Rough figures, taken from calculations and perturbed at random.

For the Sr_Zr–Ti_Zr complex in monoclinic ZrO2 (remark: the host may rearrange around Sr_Zr–Ti_Zr(0); the host may rearrange around Sr_Zr(0)), we find the approximate HSE binding energy (positive if they attract) (between neutral defects) to be 0.93 eV.
Using approximate r2SCAN with HSE06 band edges, we find that the electron barrier for Er5Ga3 on AlN(0001) (remark: this method failed its lab check; 4f levels left out) is about 3.0 eV.
Approximate r2SCAN+rVV10 with HSE06 band edges predicts the hole barrier from the lower sheet into the upper for a BiBrTe/In2Se3-tet van der Waals heterostructure (remark: this method failed a lab check: barrier for holes) to be 0.20 eV.
Q: What is the approximate HSE segregation energy (from the interior of In0.25Ga0.75As) for Mg substituting for Ga or In at the In0.25Ga0.75As/GaAs(001) interface (1.56×10¹⁴ per cm²)? A: about 0.08 eV.
With exchange and correlation described by approximate HSE06 with spin–orbit coupling, the shift of the electron barrier for Al for Ge in plane 2 (site 4, with 1 Ti, 3 Ge and 1 Si as neighbours) at a contact of amorphous Ti0.33(Si,Ge)0.67 on Si0.5Ge0.5, sample 4 is about 0.14 eV.
The approximate HSE result for the binding energy (positive if they attract) (between neutral defects) of the C_N–N_O complex in sinoite (Si2N2O) is 0.34 eV.
In the case of substitutional N on Ge or Si sites at the Ge/Si0.25Ge0.75(001) interface (1.59×10¹⁴ per cm²) (remark: another sort of site lies lower; the alloy is an ordered stand-in), the partition energy (inside Ge less inside Si0.25Ge0.75) from approximate r²SCAN is 0.26 eV.
For Cd in place of Ga or In at the interface of In0.5Ga0.5As on InP(001) (1.43×10¹⁴ per cm²), the segregation energy (from the interior of InP) at the approximate HSE level of theory is -0.2 eV.
The table lists the approximate r²SCAN free energy of segregation to grain boundaries for the Ru host with Y solute at T = 700 K as -0.88 eV.
In the approximate r²SCAN description of Bi substituting for As at the Al0.25Ga0.75As/GaAs(001) heterointerface (1.56×10¹⁴ per cm²), the partition energy (inside Al0.25Ga0.75As less inside GaAs) is about 0.1 eV.
The migration barrier (in all three dimensions) obtained with approximate r²SCAN for manganese diffusing interstitially in anatase TiO2 (3+ charge state, unpaired electrons: 4) is 0.73 eV.
Approximate r²SCAN segregation energy (from the interior of Si) for Pb in place of Ge or Si at the interface of Ge on Si(110) (0.8×10¹⁴ per cm²): -0.03 eV.
Estimated binding energy (positive if they attract) (between neutral defects) for N on C's site next to interstitial H in C (Fd-3m) (approximate HSE): 3.2 eV.
